All results below come from a machine-learned surrogate that estimates what the named method would give; none is a calculation or measurement. Some random noise has been added.

Applied to the Au-on-Si substitution paired with substitutional Pt on the Ge site at nearest-neighbour distance in SiGe, ordered as zinc blende (the real alloy is random), surrogate HSE06 gives the association energy (energy released on pairing, with all species neutral) as 0.0 eV.
Within surrogate HSE06, the binding energy (neutral pair relative to its separate neutral parts, positive if bound) for a single Mo interstitial in the first coordination shell of Ag at an interstitial site in zinc-blende AlAs comes to 0.6 eV.
The predicted interfacial dopant segregation energy for one Pd atom in an interstitial position at the interface that SiGe(001) forms with amorphous Ti0.8B0.2O1.63N0.18 (remark: an idealized interface; a learned potential made the glass), using surrogate r2SCAN, is about -0.5 eV.
In the case of the Au(111)/rock salt-type HfN(110) interface with 9.7 atoms/nm² of B (remark: this method has passed no lab check, and failed one on pairs that react), the relaxed work of separation (cost per unit area of detaching the film, with the impurity on the more favourable face) from surrogate r2SCAN+rVV10 is 2.4 J/m2.
What does surrogate HSE06 give for the full dissociation energy (cost of separating the cluster into a vacancy and individual dopants, all neutral) of a vacancy whose nearest neighbours include one Se and three Zn in silicon? 7.7 eV.
We consider the RuAl(110)/Hf-ended orthorhombic perovskite-type SrHfO3(101) boundary decorated with N at a dose of 1.3e15 cm^-2 (remark: this method failed a lab check: a work of adhesion's change between two substrates), for which the surrogate r2SCAN+rVV10 work of separation after relaxation is about 0.6 J/m2.
In the case of an overlayer of Bi(0001) on MnP-type NiSi(111) with 12.3 atoms of B per square nanometre at the buried interface (remark: this method has passed no lab check, and failed one on pairs that react), the relaxed interfacial work of separation from surrogate r2SCAN+rVV10 is 0.8 J/m².
Going by surrogate r2SCAN, the dopant segregation energy (positive if the dopant prefers the semiconductor interior to every interface site) for a single S interstitial at the junction of CoSi and Si(111) (remark: an idealized interface) should be about -2.4 eV.
The short answer is that the surrogate r2SCAN dopant segregation energy (positive if the dopant prefers the semiconductor interior to every interface site) for the Cu_i defect sitting between the Ir2Si (Co2Si type) film and the SiGe(001) surface (remark: an idealized interface) is about -1.7 eV.
The entry for one Cu atom in place of a host Zn atom with the Co interstitial as its nearest neighbour in zinc-blende ZnTe records the surrogate HSE06 neutral-pair binding energy as 2.1 eV.
Applied to substitutional C on the Si site placed at the TaCr2-on-Si(111) interface (remark: an idealized interface), surrogate r2SCAN gives the interface segregation energy as -0.3 eV.
Within the surrogate r2SCAN approximation, the interface segregation energy (referenced to the dopant inside the semiconductor, negative if the best interface site attracts it) for Sc at an interstitial site where VGe2 (CrSi2 type) meets SiGe(110) (remark: an idealized interface) takes the value -2.6 eV.
The predicted best-site segregation energy for one F atom in an interstitial position in the interfacial region of ZrSi2/SiGe(110) (remark: an idealized interface), using surrogate r2SCAN, is -1.3 eV.
According to surrogate r2SCAN, the best-site segregation energy for substitutional C on the Ge site at the interface that Ge(111) forms with TiSi2 (remark: an idealized interface) equals -1.89 eV.
For the relaxed film-substrate work of separation of Pd-ended delafossite-type PdCoO2(0001) covered first with Cl impurities at 4.9e14 cm⁻² and then with Pt(001) (remark: this method has passed no lab check, and failed one on pairs that react), surrogate r2SCAN+rVV10 yields about 1.23 J/m².
According to surrogate r2SCAN, the relaxed adhesion energy (work per area to split the interface, minimized over which surface keeps the impurity) for Mo(110) in contact with Mo-ended cubic perovskite-type SrMoO3(001) across an interface containing C at an areal density of 4.8 nm^-2 (remark: not checked against measurements) equals 1.77 J/m2.
Surrogate HSE06 puts the neutral binding energy (referenced to the two isolated neutral defects, positive if pairing is favoured) for the nearest-neighbour configuration of Ru at an interstitial site and the vanadium interstitial in zinc-blende AlAs at 1.56 eV.
We consider the nearest-neighbour configuration of the S_i defect and substitutional Cd in Ge, for which the surrogate HSE06 defect-pair binding energy (all species neutral, positive for attraction) is 1.0 eV.
